Compound & Theory & Remark & Threshold-voltage change (ΔV$_{TH}$) [V] \\
\hline
(W,Yb)O$_x$-inserted amorphous SiO$_2$/HfO$_2$ (inserted cations: 75% W, 25% Yb) & ML-r2SCAN & a learned potential made the glass; this method failed a lab check; the HfO2 is largely crystalline & -0.14 \\
amorphous SiO$_2$/HfO$_2$ stack with a layer of tantalum oxide & ML-r2SCAN & a learned potential made the glass; this method failed a lab check; the HfO2 is largely crystalline & -0.22 \\
amorphous SiO2/HfO2 with an oxide layer of 50% La and 50% Sm & ML-r2SCAN & a learned potential made the glass; this method failed a lab check; the HfO2 is largely crystalline & -0.58 \\
(Mg,Ra)O$_x$-inserted amorphous SiO$_2$/HfO$_2$ (inserted cations: 75% Mg, 25% Ra) & ML-r2SCAN & a learned potential made the glass; this method failed a lab check; the HfO2 is largely crystalline & -0.62 \\
(B,Sc)O$_x$-inserted amorphous SiO$_2$/HfO$_2$ (inserted cations: 50% B, 50% Sc) & ML-r2SCAN & a learned potential made the glass; this method failed a lab check; the HfO2 is largely crystalline & -0.17 \\
(Mg,Ta)O$_x$-inserted amorphous SiO$_2$/HfO$_2$ (inserted cations: 75% Mg, 25% Ta) & ML-r2SCAN & a learned potential made the glass; this method failed a lab check; the HfO2 is largely crystalline & -0.26 \\
(Ag,Al)O$_x$-inserted amorphous SiO$_2$/HfO$_2$ (inserted cations: 75% Ag, 25% Al) & ML-r2SCAN & a learned potential made the glass; this method failed a lab check; the HfO2 is largely crystalline & -0.80 \\
(C,Na)O$_x$-inserted amorphous SiO$_2$/HfO$_2$ (inserted cations: 75% C, 25% Na) & ML-r2SCAN & a learned potential made the glass; this method failed a lab check; the HfO2 is largely crystalline & -1.12 \\
(Gd,Eu)O$_x$-inserted amorphous SiO$_2$/HfO$_2$ (inserted cations: 50% Gd, 50% Eu) & ML-r2SCAN & a learned potential made the glass; this method failed a lab check; the HfO2 is largely crystalline & -0.45 \\
(Sc,Ce)O$_x$-inserted amorphous SiO$_2$/HfO$_2$ (inserted cations: 75% Sc, 25% Ce) & ML-r2SCAN & a learned potential made the glass; this method failed a lab check; the HfO2 is largely crystalline & -0.30 \\
(Gd,Ga)O$_x$-inserted amorphous SiO$_2$/HfO$_2$ (inserted cations: 75% Gd, 25% Ga) & ML-r2SCAN & a learned potential made the glass; this method failed a lab check; the HfO2 is largely crystalline & -0.35 \\
(W,Lu)O$_x$-inserted amorphous SiO$_2$/HfO$_2$ (inserted cations: 75% W, 25% Lu) & ML-r2SCAN & a learned potential made the glass; this method failed a lab check; the HfO2 is largely crystalline & -0.12 \\
amorphous SiO2/HfO2 with an oxide layer of 75% Sc and 25% Mg & ML-r2SCAN & a learned potential made the glass; this method failed a lab check; the HfO2 is largely crystalline & -0.19 \\
amorphous SiO2/HfO2 with an oxide layer of 75% V and 25% B & ML-r2SCAN & a learned potential made the glass; this method failed a lab check; the HfO2 is largely crystalline & -0.21 \\
(C,Dy)O$_x$-inserted amorphous SiO$_2$/HfO$_2$ (inserted cations: 50% C, 50% Dy) & ML-r2SCAN & a learned potential made the glass; this method failed a lab check; the HfO2 is largely crystalline & -0.40 \\
(Pr,Ta)O$_x$-inserted amorphous SiO$_2$/HfO$_2$ (inserted cations: 75% Pr, 25% Ta) & ML-r2SCAN & a learned potential made the glass; this method failed a lab check; the HfO2 is largely crystalline & -0.45 \\
(Ho,Lu)O$_x$-inserted amorphous SiO$_2$/HfO$_2$ (inserted cations: 75% Ho, 25% Lu) & ML-r2SCAN & a learned potential made the glass; this method failed a lab check; the HfO2 is largely crystalline & -0.31 \\
a-SiO$_2$/a-HfO$_2$ (oxide layer: 50% Ga + 50% In, 10.9×10¹⁴ cations/cm²) & ML-r2SCAN & a learned potential made the glass; this method failed a lab check; the HfO2 is largely crystalline & -0.04 \\
amorphous SiO2/HfO2 with an oxide layer of 75% Zr and 25% U & ML-r2SCAN & a learned potential made the glass; this method failed a lab check; the HfO2 is largely crystalline & -0.14 \\
(Sm,Ba)O$_x$-inserted amorphous SiO$_2$/HfO$_2$ (inserted cations: 75% Sm, 25% Ba) & ML-r2SCAN & a learned potential made the glass; this method failed a lab check; the HfO2 is largely crystalline & -0.79 \\
(La,Ag)O$_x$-inserted amorphous SiO$_2$/HfO$_2$ (inserted cations: 75% La, 25% Ag) & ML-r2SCAN & a learned potential made the glass; this method failed a lab check; the HfO2 is largely crystalline & -0.82 \\
amorphous SiO2/HfO2 with an oxide layer of 75% U and 25% As & ML-r2SCAN & a learned potential made the glass; this method failed a lab check; the HfO2 is largely crystalline & -0.29 \\
amorphous SiO2/HfO2 with an oxide layer of 75% Rb and 25% Ba & ML-r2SCAN & a learned potential made the glass; this method failed a lab check; the HfO2 is largely crystalline & -2.05 \\
(Dy,Li)O$_x$-inserted amorphous SiO$_2$/HfO$_2$ (inserted cations: 75% Dy, 25% Li) & ML-r2SCAN & a learned potential made the glass; this method failed a lab check; the HfO2 is largely crystalline & -0.57 \\